crystal, space group, case, method, remark, result
orthorhombic CrCoGe, Pnma, -, ML-r2SCAN, -, formation enthalpy -0.14 eV per atom
rhombohedral ordered GeTe0.5Se0.5, R3m, "hydrogen at an interstitial site (H_{i}), in the growth that favours it most", ML-r2SCAN+rVV10 with HSE06 band edges, further charges may be stable, defect formation energy at mid-gap 0.78 eV
Na2W2O7, C2, -, ML-r2SCANh, -, total (electronic + ionic) dielectric constant 14.1
SrPd3, Pm-3m, -, ML-r2SCAN, -, shear modulus G 31.3 GPa
rhombohedral BYSe, R-3m, -, ML-r2SCAN+rVV10, -, "isotope-pure κph at T = 300 K, averaged over directions (BTE, r2SCAN) 18.0 W/m-K"
"Al2O3–HfO2–ZrO2–SiO2 glass (25 mol% Al2O3, 43.7 mol% HfO2, 21.2 mol% ZrO2, 10 mol% SiO2)", -, -, ML-r2SCAN with HSE06's shift, a learned potential made the glass; this method failed a lab check, predicted Tauc gap 5.56 eV
amorphous Si69Sc31 oxide, -, -, ML-r2SCAN, a learned potential made the glass, ΔEf -3.12 eV per atom
Nb2O5, C2/m, -, ML-r2SCAN+rVV10, -, total (electronic + ionic) dielectric constant 23.2
In0.3125Ga0.6875As0.4375P0.5625/In0.5Al0.125Ga0.375As0.5P0.5 on GaAs(001), -, -, ML-HSE06 + spin-orbit coupling, this method failed a lab check, barrier height for electrons going from In0.3125Ga0.6875As0.4375P0.5625 to In0.5Al0.125Ga0.375As0.5P0.5 -0.04 eV
In0.625Al0.1875Ga0.1875As–InAlP (In fraction 0.75) heterointerface (substrate: InP(001)), -, -, ML-HSE06 + spin-orbit coupling, this method failed a lab check, barrier height for electrons going from In0.625Al0.1875Ga0.1875As to In0.75Al0.25P 0.50 eV
orthorhombic Pd5ZnAl2, Pbam, -, ML-r2SCAN+rVV10, -, formation enthalpy -0.77 eV per atom
hexagonal Zn3SnO5, P63/mmc, -, ML-r2SCAN and r2SCAN+rVV10, -, total (electronic + ionic) dielectric constant 11.4